Machine-learning estimates, not calculations

{"compound": "O-ended PdCoO2(0001) with an Os(0001) overlayer", "method": "estimated r2SCAN+rVV10", "remark": "this method has passed no lab check, and failed one on pairs that react", "W_sep [J m-2]": 3.36}